# Machine-learning estimates for materials that may not exist

NdYScFeO6 [P42mc], at 300 K
functional: ML-r2SCAN
isotopically pure lattice thermal conductivity: 4.0 W/(m K)

In(001)/HgF₂(100) Schottky contact
functional: ML-r2SCAN+rVV10 with HSE06 band edges
remark: this method failed a lab check
electron barrier: -0.13 eV